Estimates, from a fitted model

Each compound, then its ML-estimated Debye temperature [K]
Ag2 Cd1 Cl4: 143
Sn$_7$La$_3$Ni$_{1.14}$Au$_{0.75}$: 231
Ba0.89Os1.11As: 214
Fe2 La1 N1 Sb1 [Cmcm]: 304
TaV$_{0.94}$Nb$_{0.06}$: 275
F15 Ga3 Rh2: 399
Au1 Bi2: 140
Hf$_{1.6}$Ti$_{0.4}$Be$_{17}$: 809
Hg2 Ni3 Se2: 195
Ba1 Bi1 Tm1: 169
Cr$_{0.1}$Mn$_{0.9}$P: 562
Ir2 Nb2 Sb1 Sn1: 288
NdY2B2: 288
YTaVS: 306
Na3 O6 P1 Zn2: 411
As2 Mn1: 352